Estimated by a model fitted to DFT

compound; theory; remark; work per unit area to separate the interface into two free surfaces [J/m^2]
film of CsCl-type HoRh(110) on trigonal SiO2(10-11); ML-estimated r2SCAN+rVV10; this method failed a lab check: work of separation; 3.2
film of orthorhombic PbBr2(100) on tetragonal K2UO4(001); ML-estimated r2SCAN+rVV10; -; 0.3
film of trigonal SiTe2(0001) on Mn5Si3-type Ti5Si3(0001); ML-estimated r2SCAN+rVV10; -; 2.7
Pm-3m ZrIr3(100) on F-43m GaAs(110); ML-estimated r2SCAN+rVV10; this method failed a lab check: work of separation; 3.3
film of cubic MgAu(110) on tetragonal ZnCN2(110); ML-estimated r2SCAN+rVV10; this method failed a lab check: work of separation; 0.9
film of CsCl-type ErMg(100) on hexagonal YB2(11-20); ML-estimated r2SCAN+rVV10; -; 2.7
film of tetragonal ZrAl3(101) on cubic VH2(111); ML-estimated r2SCAN+rVV10; -; 2.3
film of tetragonal BaTiO3(100) on rhombohedral LaCuO2(01-12); ML-estimated r2SCAN+rVV10; -; 1.6
film of monoclinic Nb2Se3(10-1) on antifluorite K2Te(110); ML-estimated r2SCAN+rVV10; this method failed a lab check: work of separation; 0.4
film of cubic AuZn(110) on high-temperature hexagonal BaAl2O4(0001); ML-estimated r2SCAN+rVV10; this method failed a lab check: work of separation; 1.3
P6/mmm NbAu2(11-20) on Pm-3m ErMg(100); ML-estimated r2SCAN+rVV10; -; 3.4
film of orthorhombic Pb3O4(100) on orthorhombic ScAlN2(110) [wurtzite (10-10)]; ML-estimated r2SCAN+rVV10; -; 1.7
P4/nmm AgLaOS(102) on Fddd RuAl2(001); ML-estimated r2SCAN+rVV10; -; 1.5
film of orthorhombic SrSn(001) on thortveitite-type In2Si2O7(010); ML-estimated r2SCAN+rVV10; this method failed a lab check: work of separation; 2
P213 CoSi(100) on Fm-3m NaF(100); ML-estimated r2SCAN+rVV10; this method failed a lab check: work of separation; 0.6
film of hexagonal Mg(0001) on monoclinic MoO2(10-1); ML-estimated r2SCAN+rVV10; -; 2.2